A fitted model's guesses for real and hypothetical materials (not simulated directly).

ML-r²SCAN and r²SCAN+rVV10 gives trigonal Sr2CaS3 (space group P-3m1, #164) an ω_LO,max of 319 cm⁻¹.
ML-r²SCAN+rVV10 with HSE06 band edges gives aluminum replacing germanium in tetragonal CuInGeSe4 (space group I-4, #82) (remark: further charges may be stable) a transition level ε(0/-) measured down from the CBM of 1.60 eV.
ML-DFT (r2SCAN) predicts that monoclinic La5Co2Cu5 (space group C2/m, #12) has a single-crystal elastic constant C66 of 19.1 GPa.
ML-DFT (r2SCAN) gives orthorhombic TiMnRuIr (space group Ibam, #72) a small-sphere absorption in water over the 400–700 nm range of 7.57 μm²/μm³.
ML-r²SCAN+U+rVV10 predicts that rhombohedral MnHfI6 (space group R-3, #148) has a m_e* in the ab plane of 1.70 m_0.
ML-DFT (r2SCAN) predicts that monoclinic ordered AgIn0.5Al0.5SeS (space group C2, #5) has a vibrational free energy at 50 K of 30.5 meV per atom.
ML-DFT (r2SCAN) gives YAgMo2O8 (space group P-1) an ionic dielectric constant ε_ion of 9.6.
ML-r²SCAN+rVV10 gives triclinic C20H16I2O4 (space group P-1, #2) a hole density-of-states effective mass of 6.0 m_0.
ML-DFT (r2SCAN) predicts that monoclinic Y6Hf2ScGe2SbN4 (space group P2/m, #10) has a lightness (L*) of 69.4.
ML-DFT (r2SCAN) gives tetragonal Ba2ZrIrO6 (space group I4/m, #87) an ε_2 at 1.25 eV excluding the intraband (Drude) term of 0.072.
ML-DFT (r2SCAN) gives orthorhombic Ca3Au9Ga2 (space group Immm, #71) a lightness (L*) of 85.8.
ML-DFT (r2SCAN) gives rhombohedral Cu3Se2 (space group R32, #155) a vibrational free energy at 600 K of -192 meV per atom.
ML-DFT (r2SCAN) gives Ba8SrIn5Ga5Bi (space group Immm) an ε_2 at 1.5 eV excluding the intraband (Drude) term of 22.1.
ML-hybrid DFT (HSE06) gives Cs2SCl6 (space group P4/mnc) a predicted min. direct gap (incl. SOC) of 3.06 eV.
ML-r²SCAN with HSE06 band edges gives N on O's site in Pb5ZrTi4O15 (space group Cmm2) (in the growth that favours it most) (remark: further charges may be stable) an energy of formation for net charge +2 with the electron chemical potential at the VBM of 2.14 eV.
ML-DFT (r2SCAN) gives Nd3Pt2 (space group R-3) an ε_2 at 2 eV excluding the intraband (Drude) term of 17.0.